ML-r2SCAN+rVV10 predicts that La7Y7Sc2Ag17Sb31 [P4mm] has a Drude plasma energy ħΩ_p of 3.9 eV. ML-r2SCAN predicts that Nb2CSe [P63/mmc] has a Drude plasma energy ħΩ_p of 4.7 eV. ML-r2SCAN gives Pt5Zn2GaB2 [P4/mbm] a Drude plasma energy ħΩ_p of 4.7 eV. ML-r2SCAN predicts that Hf10ZrSc15AlSb13 [I422] has a Drude plasma energy ħΩ_p of 2.4 eV. ML-r2SCAN gives YAl4 [I4/mmm] a Drude plasma energy ħΩ_p of 5.5 eV. ML-r2SCAN predicts that BaPtIn2 [Cmcm] has a Drude plasma energy ħΩ_p of 3.8 eV. ML-r2SCAN predicts that Ni5RhZn4 [P4/mmm] has a Drude plasma energy ħΩ_p of 4.9 eV. ML-r2SCAN+rVV10 gives La2PbHO [I-4m2] a Drude plasma energy ħΩ_p of 3.3 eV. ML-r2SCAN gives Ca2IrBa3 [P63/mmc] a Drude plasma energy ħΩ_p of 1.9 eV. ML-r2SCAN predicts that LaPd2SiSn [I4mm] has a Drude plasma energy ħΩ_p of 5.0 eV. ML-r2SCAN gives CaHf2N3 [C2/m] a Drude plasma energy ħΩ_p of 4.9 eV. ML-r2SCAN+rVV10 predicts that Ca5AsTe4 [I4/mmm] has a Drude plasma energy ħΩ_p of 2.0 eV. ML-r2SCAN predicts that La2W4ZnGa3 [P-4m2] has a Drude plasma energy ħΩ_p of 3.0 eV. ML-r2SCAN gives TaTi2Nb2GaIr [P-3] a Drude plasma energy ħΩ_p of 3.0 eV. ML-r2SCAN gives Mg2HfPd3 [P4/mmm] a Drude plasma energy ħΩ_p of 5.8 eV. ML-r2SCAN+rVV10 gives PbMo6Se8 [R-3] a Drude plasma energy ħΩ_p of 1.3 eV. ML-r2SCAN gives Fe2RhPd5 [Pbam] a Drude plasma energy ħΩ_p of 5.1 eV. ML-r2SCAN+rVV10 predicts that Cu2InTe4 [R3m] has a Drude plasma energy ħΩ_p of 3.1 eV. ML-r2SCAN gives V4Si6Ni2W3 [P-6m2] a Drude plasma energy ħΩ_p of 2.1 eV. ML-r2SCAN gives LuNb2Po4 [Pmm2] a Drude plasma energy ħΩ_p of 1.7 eV. ML-r2SCAN gives Mg4ZrZn3Ag3Sn2 [Pm] a Drude plasma energy ħΩ_p of 4.2 eV. ML-r2SCAN gives Y2RuRh3Si4 [P-4m2] a Drude plasma energy ħΩ_p of 4.3 eV. ML-r2SCAN gives Pt14CuGe [Cmmm] a Drude plasma energy ħΩ_p of 4.9 eV. ML-r2SCAN predicts that Nd3Mn5P4 [Pm] has a Drude plasma energy ħΩ_p of 1.3 eV.